{"compound": "layered boron nitride-type BN(0001) with a La(111) overlayer", "method": "ML-r2SCAN+rVV10", "remark": "this method failed a lab check", "separation work [J/m2]": 0.53}
{"compound": "WSi2(001) with a La(001) overlayer", "method": "ML-r2SCAN+rVV10", "remark": "this method failed a lab check", "separation work [J/m2]": 3.21}